Approximate values from a learned model:

[ML-r2SCAN+rVV10, quasi-harmonic to first order] CaAg2SnS4 (space group I222, orthorhombic): αV/3 at room temperature (r2SCAN) = 13 ppm/K
[ML-r2SCAN+rVV10] Pm-3m ZrRu(111) on P21 HfZrO4(001) [ferroelectric hafnia (100)] (remark: this method failed a lab check): interfacial work of separation = 2.3 J/m²
[ML-HSE06 hybrid DFT] high-temperature monoclinic BiPO4, O-site N (N_O) (remark: further charges may be stable): E(1−/0) - E_VBM = 1.7 eV
[ML-r2SCAN+D4] AsTe2 (space group P-3m1, trigonal): estimated E_gap = 0.0 eV
[ML-r2SCAN+rVV10] BL PdSiTe3 (remark: this method failed a lab check): work of adhesion = 0.34 J/m²
[ML-HSE06 hybrid DFT] Nb3SnGe2Se12 (space group P-1): estimated E_gap = 0.1 eV
[ML-r2SCAN meta-GGA] HfAgSbAs (space group F-43m, cubic): E_f = -0.3 eV per atom
[ML-r2SCAN with HSE06 band edges] AgYSe2 (space group P-3m1, trigonal), Se-site N (N_Se) (remark: further charges may be stable): E(1−/0) - E_VBM = 0.0 eV
[ML-r2SCAN meta-GGA] Pd12Sn3Bi (space group Pmmm): E_f = -0.4 eV per atom
[ML-r2SCAN with HSE06 band edges] TaRu/Si(110) contact (remark: this method failed a lab check): n-type barrier height = 0.6 eV
[ML-r2SCAN meta-GGA] Yb12Mn5Pd15 (space group P4mm): E_f = -0.7 eV per atom
[ML-r2SCAN with HSE06's shift] a-Si0.64Na0.19B0.17O1.63 (remark: a learned potential made the glass; this method failed a lab check): estimated optical gap E_opt from Tauc extrapolation = 6.8 eV
[ML-r2SCAN meta-GGA] Th3MnSi5 (space group Fdd2, orthorhombic): modulus of rigidity (G) = 59 GPa
[ML-r2SCAN+rVV10] amorphous Ag24Te51S25 (remark: a learned potential made the glass): Young's modulus (Y) = 29 GPa
[ML-r2SCAN+D3] amorphous Ge43Sb6Te51 (remark: a learned potential made the glass): ΔE_form = 0.1 eV per atom
[ML-r2SCAN+U] (110) FeTi3TaO10 surface (space group Fdd2, orthorhombic), from the bulk band edges: ionization energy = 7.8 eV